* RbPd8Te8Se8Cl31 (P1): ML-r2SCAN meta-GGA electronic dielectric permittivity εel (r2SCAN meta-GGA) 5.01
* monoclinic KAuSe₂O₈ (C2/m, monoclinic): ML-HSE06 hybrid DFT high-frequency dielectric constant 3.09
* trigonal Mo₃WSe₄S₄ (P3m1, trigonal): ML-HSE06 hybrid DFT high-frequency dielectric constant 11.8
* orthorhombic SiWSe₄ (Pccn, orthorhombic): ML-r2SCANh high-frequency dielectric constant 8.2
* orthorhombic Sn₂Hf₃GeSe₉ (Pnma, orthorhombic): ML-HSE06, on the structure from r2SCAN+rVV10 ε∞ (HSE06) 9.6
* monoclinic Al₂InAs₃ (Cc, monoclinic): ML-r2SCANh high-frequency dielectric constant 8.8
* hexagonal BiP₃O₆ (P6₃22, hexagonal): ML-HSE06, on the structure from r2SCAN ε∞ (HSE06) 3.43
* rhombohedral Sn₂TeSe (R3m, rhombohedral): ML-HSE06 hybrid DFT high-frequency dielectric constant 16.0
* monoclinic PdNaRbN₄O₈ (Cm, monoclinic): ML-r2SCAN and HSE06 high-frequency dielectric constant 2.57
* monoclinic Sn₃Ga₃Rb₃Cs₂I₁₄ (C2/m, monoclinic): ML-HSE06 hybrid DFT high-frequency dielectric constant 5.01
* Rh2Hf3O9 (C2/c): ML-r2SCAN meta-GGA high-frequency dielectric constant 6.37
* K4ZnSn4TeO9 (Pc): ML-HSE06 hybrid DFT high-frequency dielectric constant 3.73
* Li4Br3Cl (Pmn21): ML-HSE06 hybrid DFT high-frequency dielectric constant 2.62
* orthorhombic Dy₂AsCl₃ (Pbcn, orthorhombic): ML-r2SCAN meta-GGA electronic dielectric permittivity εel (r2SCAN meta-GGA) 5.53
* TeOI3 (P42/mnm): ML-HSE06 hybrid DFT high-frequency dielectric constant 8.6
* LiInS2 (Pmc21): ML-r2SCAN meta-GGA high-frequency dielectric constant 4.62
* tetragonal CuKSe (P4/nmm, tetragonal): ML-r2SCAN meta-GGA electronic dielectric permittivity εel (r2SCAN meta-GGA) 5.97
* BaAgCuF6 (C2): ML-HSE06 hybrid DFT high-frequency dielectric constant 2.58
* orthorhombic Zn₂AsF (Pna2₁, orthorhombic): ML-HSE06 hybrid DFT high-frequency dielectric constant 5.83
* CsCdF3 (P63/mmc): ML-HSE06, on the structure from r2SCAN ε∞ (HSE06) 2.34
* monoclinic UAg₂Y₂S₆ (C2/m, monoclinic): ML-r2SCAN and r2SCAN+rVV10 high-frequency dielectric constant 5.96
* Ag2CrO4 (P21/c): ML-r2SCAN meta-GGA high-frequency dielectric constant 5.66
* Cu3Sn2P3Se12S2 (P4nc): ML-r2SCAN and r2SCAN+rVV10 high-frequency dielectric constant 6.95
* CrFeAlO4 (P21): ML-HSE06 hybrid DFT high-frequency dielectric constant 4.38